# Output of a DFT surrogate for known or invented materials

ML-r²SCAN+rVV10 gives a film of CaMoO$_{4}$ (112) on AlInP$_{2}$ (112) [zincblende (110)] (remark: this method failed a lab check) a work of separation W$_{sep}$ of 0.86 J/m^2.

ML-r²SCAN with HSE06 band edges predicts that Ca replacing Ge in GeSi$_{7}$ (space group #215) (optimal growth conditions for forming the defect) (remark: further charges may be stable) has an energy of defect formation with the Fermi level at the gap centre of 3.73 eV.

ML-r²SCAN+rVV10 predicts that K$_{3}$SbSeS$_{3}$ (space group #161) has a hole effective mass m$_{h}$* of 2.46 m_0.

ML-r2SCAN meta-GGA gives Zn$_{5}$Pt$_{2}$Sr (space group #71) an estimated bandgap energy of 0.00 eV.

ML-r²SCAN+rVV10 predicts that Cu(001) on K-ended KMgF3(001) (cubic perovskite structure) (remark: this method failed a lab check) has a work of separation W$_{sep}$ of 0.29 J/m^2.

ML-r²SCAN+rVV10 predicts that Li$_{2}$C$_{2}$O$_{4}$·10H$_{2}$O (space group #2) has a hole effective mass m$_{h}$* of 20.5 m_0.

ML-r²SCAN+rVV10 with HSE06 band edges predicts that Ba$_{4}$Sb$_{2}$O (001) with a PtSn (10$\bar{1}$0) overlayer (remark: this method failed a lab check) has an n-SBH of 0.43 eV.

ML-r2SCAN meta-GGA gives P and Li on each other's sites in Li4P2O7 (space group P-1) (charge: 0) an antisite pair formation energy (nearby sites) of 4.60 eV.

ML-r2SCAN meta-GGA predicts that a-(SiO$_{2}$)$_{0.694}$(P$_{2}$O$_{5}$)$_{0.156}$(SrO)$_{0.15}$ (remark: a learned potential made the glass) has a dielectric constant κ (static) of 5.11.

ML-r2SCAN meta-GGA gives Y$_{2}$B$_{3}$Ge$_{3}$ (space group #193) an estimated bandgap energy of 0.00 eV.

ML-r²SCAN+rVV10 gives TcCl2F5 (space group P-1) a conduction-band effective mass of 6.9 m_0.

ML-r2SCAN meta-GGA gives a Sr$_{3}$Mo/a-HfO$_{2}$ stack (remark: a learned potential made the glass) an unrelaxed work of separation of 2.67 J/m^2.

ML-r²SCAN with HSE06 band edges gives O on the Nb site in GeNb$_{2}$O$_{7}$ (space group #2) (optimal growth conditions for forming the defect) (remark: further charges may be stable) an energy of defect formation with the Fermi level at the gap centre of 5.94 eV.

ML-r2SCAN meta-GGA gives the (011) surface of Ba2CaGe2N2 (space group P21/m) a work function Φ of 2.30 eV.

ML-r2SCAN meta-GGA predicts that a solid solution of magnesium in platinum at a temperature of 900 K has a GB segregation free energy of 0.06 eV.

ML-r²SCAN+rVV10 with HSE06 band edges gives I-42m Zr3GeO8(103) on P41212 SiO2(001) a barrier height for holes going from the film to the substrate of 0.69 eV.

ML-r²SCAN with HSE06 band edges predicts that As vacancy in InAs (space group F-43m) (remark: further charges may be stable) has an E(0/-) - E$_{VBM}$ of 0.59 eV.

ML-r2SCAN meta-GGA predicts that AlTa$_{3}$P$_{6}$O$_{24}$ (space group #146) (remark: without LO-TO splitting) has an ω$_{max}$(Γ) of 1303 1/cm.

ML-r²SCAN+rVV10 gives a film of PrCd (100) on Sr$_{3}$BiN (110) (remark: this method failed a lab check) a work of separation W$_{sep}$ of 1.04 J/m^2.

ML-r²SCAN+rVV10 predicts that triclinic CsGeNbS5 (space group P-1, triclinic) has an elastic shear modulus of 12.3 GPa.

ML-r²SCAN+rVV10 with HSE06 band edges gives InGaSb$_{2}$ (001) [zincblende (100)] with a TiRe (110) overlayer (remark: this method failed a lab check) an n-SBH of 0.08 eV.

ML-r2SCAN meta-GGA predicts that a (010) slab of Fe$_{5}$B$_{3}$C$_{6}$ (space group #8) has a surface energy per unit area of 2.14 J/m^2.

ML-r2SCAN meta-GGA predicts that InSbTe (space group #62) has a κ$_{L}$ (avg., isotopically pure, 300 K, r2SCAN-BTE) of 3.13 W/(m·K).

ML-r2SCAN meta-GGA predicts that MoGa$_{6}$O$_{12}$ (space group #148) has a κ$_{L}$ (avg., isotopically pure, 300 K, r2SCAN-BTE) of 2.85 W/(m·K).

ML-r2SCAN meta-GGA predicts that Hf2MoAl3 (space group R-3m) has a formation energy per atom of -0.45 eV per atom.

ML-r²SCAN with HSE06 band edges gives a HfB$_{2}$/diamond (001) stack (remark: this method failed a lab check) an n-SBH of 4.14 eV.

ML-r²SCAN with HSE06's shift predicts that a-Si$_{16}$Te$_{59}$Se$_{25}$ (remark: a learned potential made the glass; this method failed a lab check) has an estimated optical band gap E$_{g}$ from the Tauc plot of 0.82 eV.

ML-r2SCAN meta-GGA predicts that a NiGa/ZnTe (001) stack has a γ$_{int}$ of 1.02 J/m^2.

ML-r2SCAN meta-GGA predicts that a (100) slab of PdBa$_{2}$ (space group #136) has a work function Φ of 2.30 eV.

ML-r2SCAN meta-GGA predicts that a (0001) slab of Re$_{3}$W$_{2}$C$_{5}$ (space group #187) has a surface energy per unit area of 3.68 J/m^2.

ML-r²SCAN+rVV10 with HSE06 band edges predicts that F-43m TmNiSb(100) on R-3m KHoS2(0001) (remark: 4f levels left out) has a barrier height for holes going from the film to the substrate of 0.48 eV.

ML-r²SCAN with HSE06 band edges predicts that a TaS$_{2}$/SiGe (110) stack (remark: this method failed a lab check) has an n-SBH of 0.40 eV.